Estimated by a model fitted to DFT

Formula & System & Functional & Result \\
\hline
α-Al2O3 & In at an Al site paired with a Si_O substitution & ML-predicted HSE06 & equilibrium binding energy at mid-gap 0.56 eV \\
baddeleyite-type HfO2 & nearest-neighbor pair of P at an O site and Lu in place of one Hf atom & estimated HSE06 & defect-pair binding energy for Lu_Hf(-1) + P_O(+1) → Lu_Hf–P_O(0) 0.46 eV \\
monoclinic ZrO2 & Al on the Zr site paired with Sn replacing a Zr atom & ML-predicted HSE06 & binding energy for Al_Zr(0) + Sn_Zr(0) → Al_Zr–Sn_Zr(0) 0.18 eV \\
α-quartz GeO2 & nearest-neighbor pair of a vacant Ge site and Be in place of one Ge atom & ML-estimated HSE06 & pair binding energy at total charge -1 1.7 eV \\
rock-salt MgO & Cl on O's site next to In on Mg's site & ML-HSE06 & binding energy of the complex formed via Cl_O(+1) + In_Mg(0) → Cl_O–In_Mg(+1) 0.15 eV \\
zinc-blende BN & Ca_B-Hf_B complex & ML-predicted HSE06 & binding energy of the +1 complex 0.85 eV \\
fluorite CeO2 & first-neighbour pair formed by one Mn atom in place of a host Ce atom and P occupying one Ce site & ML-HSE06 & binding energy with the Fermi level at mid-gap 0.63 eV \\
4H-SiC & Cu occupying one C site paired with a single Al atom replacing Si at nearest-neighbour distance & ML-estimated HSE06 & complex binding energy for total charge +2 1.47 eV \\